a-HfO₂-Lu₂O₃-Al₂O₃-SiO₂ (22.8 mol% Lu₂O₃, 17.4 mol% SiO₂ and 11.4 mol% Al₂O₃, balance HfO₂)
functional: ML-r2SCAN+rVV10
remark: a learned potential made the glass
Young's modulus E: 125 GPa

amorphous W54Y46
functional: ML-r2SCAN
remark: a learned potential made the glass; the modulus is about 15% above a fully relaxed glass's
Young's modulus E: 72 GPa

a-Se₃₆Si₅₄Sr₁₀
functional: ML-r2SCAN+rVV10
remark: a learned potential made the glass
Young's modulus E: 46.0 GPa

a-B₀.₈Al₀.₁₄Zn₀.₀₆O₁.₄₇
functional: ML-r2SCAN+rVV10
remark: a learned potential made the glass
Young's modulus E: 40.8 GPa

amorphous Y65Ta35 oxide
functional: ML-r2SCAN+rVV10
remark: a learned potential made the glass
Young's modulus E: 111 GPa

a-Ta₂O₅-TiO₂-SiO₂ (28.2 mol% Ta₂O₅ and 21.8 mol% SiO₂, balance TiO₂)
functional: ML-r2SCAN+rVV10
remark: a learned potential made the glass
Young's modulus E: 91 GPa

amorphous Ge23In13Se64
functional: ML-r2SCAN+rVV10
remark: a learned potential made the glass
Young's modulus E: 21.2 GPa

a-C₀.₅₃H₀.₃₈Si₀.₀₉ (mass density 2.089 g cm⁻³)
functional: ML-r2SCAN+rVV10
remark: a learned potential made the glass
Young's modulus E: 146 GPa

a-Al₂O₃-SnO₂-GeO₂-In₂O₃ (29.1 mol% Al₂O₃, 14.9 mol% GeO₂ and 6.1 mol% In₂O₃, balance SnO₂)
functional: ML-r2SCAN+rVV10
remark: a learned potential made the glass
Young's modulus E: 135 GPa

a-Ga₃₂Se₄₅Te₂₃
functional: ML-r2SCAN+rVV10
remark: a learned potential made the glass
Young's modulus E: 27.5 GPa

amorphous BaO/Nb₂O₅-doped ZrO₂ (15.1 mol% BaO and 7.5 mol% Nb₂O₅)
functional: ML-r2SCAN+rVV10
remark: a learned potential made the glass
Young's modulus E: 107 GPa

a-Hf₀.₈₄Al₀.₁₆OxNy (N/(N+O) = 0.15)
functional: ML-r2SCAN+rVV10
remark: a learned potential made the glass
Young's modulus E: 159 GPa

a-La₀.₈₈K₀.₁₂O₁.₃₈
functional: ML-r2SCAN+rVV10
remark: a learned potential made the glass
Young's modulus E: 66 GPa

a-Hf₇₁S₁₁Sn₁₈
functional: ML-r2SCAN+rVV10
remark: a learned potential made the glass
Young's modulus E: 105 GPa

a-S₃₃Si₁₀Te₄₉Ti₈
functional: ML-r2SCAN+rVV10
remark: a learned potential made the glass
Young's modulus E: 19.2 GPa

amorphous Fe40B36Co16Al8
functional: ML-r2SCAN
remark: a learned potential made the glass; the modulus is about 15% above a fully relaxed glass's
Young's modulus E: 210 GPa